These calculated values have been blurred a little, so none is exact

| formula | space group | system | theory | remark | result |
|---|---|---|---|---|---|
| Ge | - | Li in an interstitial position complexed with the vacancy (Li<sub>i</sub>–Vac<sub>Ge</sub>) | approximate HSE06 | the atom fills the vacancy | double acceptor level (1-/2-) above E<sub>v</sub> 0.46 eV |
| CdTe | - | Te vacancy defect complexed with a Cd vacancy defect (Vac<sub>Te</sub>–Vac<sub>Cd</sub>) | approximate HSE06 | - | pair binding energy (Vac<sub>Cd</sub>′′ + Vac<sub>Te</sub><sup>••</sup> → (Vac<sub>Cd</sub>-Vac<sub>Te</sub>)<sup>×</sup>, positive = bound) 2.08 eV |
| zinc-blende AlAs | F-43m | vacancy of Al next to interstitial H | approximate HSE06 | v_Al–H_i can rearrange into a lower defect | donor level (1+/0) above E<sub>v</sub> 0.63 eV |
| garnet Y<sub>3</sub>Al<sub>5</sub>O<sub>12</sub> | - | interstitial Br (Br<sub>i</sub>) diffusion, singly negative | approximate r2SCAN | In r2SCAN a form with the displaced host atom further from the guest, or the host further rearranged, lies up to 0.9 eV below the lowest compact form | energy barrier for three-dimensional migration 0.97 eV |
| h-BN | P63/mmc | C on B's site next to C on N's site | approximate HSE06 | - | donor level (1+/0) above E<sub>v</sub> 0.53 eV |
| GaSb | - | interstitial Cr (Cr<sub>i</sub>) diffusion, singly positive, unpaired electrons: 5 | approximate r2SCAN | - | energy barrier for three-dimensional migration 0.59 eV |
| HfO2 | Pca21 | La on Hf's site | approximate HSE06 | - | acceptor level (0/1-) below E<sub>c</sub> 5.24 eV |
| beta-Si3N4 | P63/m | C on Si's site next to interstitial O | approximate HSE06 | C_Si–O_i(-4) can rearrange into a lower defect; some electrons of C_Si–O_i(-4) may be the host's own; C_Si–O_i(-4) may not be converged; some electrons of C_Si–O_i(-6) may be the host's own; C_Si–O_i(-6) may not be converged; C_Si–O_i can rearrange into a lower defect | transition level (4-/6-) above E<sub>v</sub> 5.73 eV |
| rutile TiO<sub>2</sub> | - | interstitial Cr (Cr<sub>i</sub>) diffusion, triply positive, unpaired electrons: 3 | approximate r2SCAN | By the program's test, r2SCAN's top is a crossing of two electronic states, and not a smooth saddle | migration energy (E<sub>m</sub>) parallel to [0 0 1] 1.72 eV |
| wurtzite GaN | P63mc | C on N's site next to interstitial Li | approximate HSE06 | - | donor level (1+/0) above E<sub>v</sub> 0.46 eV |
| monoclinic ZrO<sub>2</sub> | - | interstitial Fe (Fe<sub>i</sub>) diffusion, net charge 0, unpaired electrons: 2 | approximate r2SCAN | - | energy barrier for migration within the (1 0 0) plane 2.37 eV |
| zinc-blende ZnSe | F-43m | In on Zn's site next to Li on Zn's site | approximate HSE06 | - | pair binding energy (In<sub>Zn</sub><sup>•</sup> + Li<sub>Zn</sub>′ → (In<sub>Zn</sub>-Li<sub>Zn</sub>)<sup>×</sup>, positive = bound) 0.51 eV |
| diamond cubic Si | Fd-3m | As on Si's site next to a vacancy of Si | approximate HSE06 | - | donor level (1+/0) above E<sub>v</sub> 0.46 eV |
| Ru | - | diffusion of Ru-site Pd via Ru vacancies | approximate r2SCAN | - | energy barrier for three-dimensional migration 2.4 eV |
| bixbyite In2O3 | Ia-3 | Ga on In's site next to interstitial F | approximate HSE06 | Ga_In–F_i can rearrange into a lower defect; F_i can rearrange into a lower defect | pair binding energy (Ga<sub>In</sub><sup>×</sup> + F<sub>i</sub><sup>×</sup> → (Ga<sub>In</sub>-F<sub>i</sub>)<sup>×</sup>, positive = bound) 0.18 eV |
| rutile GeO<sub>2</sub> | - | Si atom occupying a Ge lattice site complexed with a N atom occupying an O lattice site (Si<sub>Ge</sub>–N<sub>O</sub>) | approximate HSE06 | N_O–Si_Ge(+5) may not be converged; N_O(+5) can rearrange into a lower defect; N_O(+5) may not be converged; the host may rearrange around N_O(+5) | pair binding energy (N<sub>O</sub><sup>•••••</sup> + Si<sub>Ge</sub><sup>×</sup> → (N<sub>O</sub>-Si<sub>Ge</sub>)<sup>•••••</sup>, positive = bound) 1.72 eV |
| alpha-quartz SiO2 | P3221 | As on Si's site next to interstitial F | approximate HSE06 | F_i can rearrange into a lower defect | pair binding energy (neutral pair from neutral constituents, positive = bound) 4.44 eV |
| MgO | - | Ti atom occupying a Mg lattice site (Ti<sub>Mg</sub>) | approximate HSE06 | - | double donor level (2+/1+) above E<sub>v</sub> 3.29 eV |
| cubic diamond (C) | - | substitutional Sn complexed with substitutional Mg (Sn<sub>C</sub>–Mg<sub>C</sub>) | approximate HSE06 | - | pair binding energy (Mg<sub>C</sub><sup>×</sup> + Sn<sub>C</sub><sup>×</sup> → (Mg<sub>C</sub>-Sn<sub>C</sub>)<sup>×</sup>, positive = bound) 5.2 eV |
| hexagonal La<sub>2</sub>O<sub>3</sub> | - | interstitial Ni (Ni<sub>i</sub>) diffusion, doubly positive, unpaired electrons: 2 | approximate HSE06 | The lowest form's or the saddle's largest moves, in the smaller cell and then in HSE06, add up to over 0.8 Å, so HSE06's value is less sure | energy barrier for migration within the (0 0 1) plane 0.79 eV |
| 4H-SiC | - | P atom occupying a Si lattice site complexed with a Mg atom occupying a Si lattice site (P<sub>Si</sub>–Mg<sub>Si</sub>) | approximate HSE06 | - | pair binding energy (neutral pair from neutral constituents, positive = bound) 2.76 eV |
| ZnTe | - | interstitial Zr (Zr<sub>i</sub>) diffusion, singly positive, unpaired electrons: 3 | approximate r2SCAN | The search reached its limit of time before it had tried every likely hop, so a lower path is likelier than usual; If the spin changes on the way, to 1 unpaired electrons, the barrier in r2SCAN could be as low as 1.38 eV | energy barrier for three-dimensional migration 1.67 eV |
| β-Ga2O3 | C2/m | Al on Ga's site next to N on O's site | approximate HSE06 | Al_Ga–N_O(+3) has rearranged away from the named sites | transition level (3+/1+) above E<sub>v</sub> 0.69 eV |
| 2H-MoS<sub>2</sub> | P6<sub>3</sub>/mmc | S vacancy defect complexed with a Nb atom occupying a Mo lattice site (Vac<sub>S</sub>–Nb<sub>Mo</sub>) | approximate HSE06 | - | acceptor level (0/1-) above E<sub>v</sub> 0.34 eV |
| zinc blende ZnS | F-43m | Na atom occupying a Zn lattice site complexed with an Al atom occupying a Zn lattice site (Na<sub>Zn</sub>–Al<sub>Zn</sub>) | approximate HSE06 | - | pair binding energy (Fermi energy at the valence band edge, positive = bound) 0.54 eV |
| cubic Y<sub>2</sub>O<sub>3</sub> | - | Ge atom occupying an Y lattice site complexed with a Ca atom occupying an Y lattice site (Ge<sub>Y</sub>–Ca<sub>Y</sub>) | approximate HSE06 | - | pair binding energy (neutral pair from neutral constituents, positive = bound) 4.03 eV |
| α-Al<sub>2</sub>O<sub>3</sub> | - | N atom occupying an O lattice site complexed with a Hf atom occupying an Al lattice site (N<sub>O</sub>–Hf<sub>Al</sub>) | approximate HSE06 | - | double donor level (2+/1+) below E<sub>c</sub> 6.87 eV |
| GaAs | - | Ga antisite on the As site complexed with a Ga antisite on the As site (Ga<sub>As</sub>–Ga<sub>As</sub>) | approximate HSE06 | - | acceptor level (0/1-) above E<sub>v</sub> 0.19 eV |
| fluorite-type CaF<sub>2</sub> | - | diffusion of Ca-site Sn via Ca vacancies, net charge 0 | approximate r2SCAN | - | energy barrier for three-dimensional migration 2.41 eV |
| cassiterite (SnO<sub>2</sub>) | - | H in an interstitial position complexed with H in an interstitial position (H<sub>i</sub>–H<sub>i</sub>) | approximate HSE06 | - | pair binding energy (H<sub>i</sub><sup>•</sup> + H<sub>i</sub><sup>•</sup> → (H<sub>i</sub>-H<sub>i</sub>)<sup>••</sup>, positive = bound) 0.03 eV |
| bromellite (BeO) | - | B atom occupying a Be lattice site (B<sub>Be</sub>) | approximate HSE06 | - | transition level (1+/1-) below E<sub>c</sub> 1.51 eV |
| orthorhombic Si<sub>2</sub>N<sub>2</sub>O | - | interstitial Ru (Ru<sub>i</sub>) diffusion, singly positive, unpaired electrons: 3 | approximate r2SCAN | - | migration energy (E<sub>m</sub>) parallel to [0 0 1] 0.34 eV |